Estimated by a model fitted to DFT

a film of YCu₅(112̄1) (P6/mmm) on CaCd₂Sb₂(011̄1) (P3̄m1) was studied in ML-predicted r2SCAN+rVV10 (remark: this method failed a lab check: work of separation), where its work of separation equals 1.65 J/m^2.